Q: What does an ML model of a learned potential give for amorphous As70Ga5Se25?
A: The ρ is 4.55 g/cm^3.

Task: estimate the ML model of a learned potential result for amorphous Ga₂₆Ge₃₄Se₄₀.
Answer: ρ 4.72 g/cm^3